Estimates for ideal, clean interfaces

[ML-estimated r²SCAN+rVV10] V₃S(110) (I4̄2m)/LuIr₂(111) (Fd3̄m) stack: work of separation per unit area = 4.09 J/m^2
[ML-estimated r²SCAN+rVV10] Pm-3m SrHg(111) on Pm-3n V3Sb(110): work of separation per unit area = 2.43 J/m^2
[ML-estimated r²SCAN+rVV10] Al(111)/TaSi₂(0001) interface (remark: this method has passed no lab check, and failed one on pairs that react): interface separation energy = 2.94 J/m^2
[ML-estimated r²SCAN+rVV10] Im-3m W(100) on C2/m NbTe2(20-1): work of separation per unit area = 2.37 J/m^2
[ML-estimated r²SCAN+rVV10] Pm-3m FeRh(110) on I4/mcm CuAl2(211): work of separation per unit area = 3.45 J/m^2
[ML-estimated r²SCAN+rVV10] RuAl(110)/MoN(101̄1) interface (remark: this method has passed no lab check, and failed one on pairs that react): interface separation energy = 3.77 J/m^2
[ML-estimated r²SCAN+rVV10] RuAl₂(111) (Fddd)/Ag₂O(100) (Pn3̄m) stack: work of separation per unit area = 3.72 J/m^2
[ML-estimated r²SCAN+rVV10] HoTl(111) (Pm3̄m)/WB(001) (I4₁/amd) stack: work of separation per unit area = 2.75 J/m^2
[ML-estimated r²SCAN+rVV10] RbGeI₃(110) (Pm3̄m)/Sr₃SiO(100) (Pnma) stack: work of separation per unit area = 0.97 J/m^2
[ML-estimated r²SCAN+rVV10] Fd-3m Pd13Te3(100) on Fm-3m CaS(100) (remark: this method failed a lab check: work of separation): work of separation per unit area = 1.26 J/m^2
[ML-estimated r²SCAN+rVV10] Ge(100) (Fd3̄m)/HfO₂(001) (P4₂/nmc) stack: work of separation per unit area = 1.02 J/m^2
[ML-estimated r²SCAN+rVV10] Mo₃Si(100) (Pm3̄n)/SiC₂N₄(100) (Pn3̄m) stack (remark: this method failed a lab check: work of separation): work of separation per unit area = 1.99 J/m^2
[ML-estimated r²SCAN+rVV10] Pnnm PtGe2(010) on Fm-3m Cu(100): work of separation per unit area = 2.58 J/m^2
[ML-estimated r²SCAN+rVV10] NbB(010) (Cmcm)/VIr₃(110) (Pm3̄m) stack: work of separation per unit area = 5.38 J/m^2
[ML-estimated r²SCAN+rVV10] DyH₂(111) (Fm3̄m)/AuSn(0001) (P6₃/mmc) stack: work of separation per unit area = 1.97 J/m^2
[ML-estimated r²SCAN+rVV10] Pt3Sn(111) on Si3N4(10−10) (β-silicon nitride structure) (remark: this method failed its lab check): interface separation energy = 2.15 J/m^2
[ML-estimated r²SCAN+rVV10] SrPd₂(110) (Fd3̄m)/ErMg(110) (Pm3̄m) stack: work of separation per unit area = 2.89 J/m^2
[ML-estimated r²SCAN+rVV10] YbHg(100) (Pm3̄m)/AlN(112̄0) (P6₃mc) stack (remark: this method failed a lab check: work of separation): work of separation per unit area = 2.08 J/m^2
[ML-estimated r²SCAN+rVV10] Pm-3m SrTiO3(110) on R-3m Sr2NBr(10-14): work of separation per unit area = 0.67 J/m^2
[ML-estimated r²SCAN+rVV10] Ti₃InN(110) (Pm3̄m)/W₅Si₃(110) (I4/mcm) stack: work of separation per unit area = 4.35 J/m^2
[ML-estimated r²SCAN+rVV10] C(0001) (P6₃/mmc)/Na₂Te(110) (Fm3̄m) stack (remark: this method failed a lab check: work of separation): work of separation per unit area = 0.22 J/m^2
[ML-estimated r²SCAN+rVV10] P63/mmc ZrNi3(10-10) on Fm-3m LaS(100): work of separation per unit area = 2.42 J/m^2
[ML-estimated r²SCAN+rVV10] Sc₃InN(110) (Pm3̄m)/Pt(111) (Fm3̄m) stack: work of separation per unit area = 4.15 J/m^2
[ML-estimated r²SCAN+rVV10] NdGa₂(101̄1) (P6/mmm)/SnO(001) (P4/nmm) stack (remark: this method failed a lab check: work of separation): work of separation per unit area = 0.78 J/m^2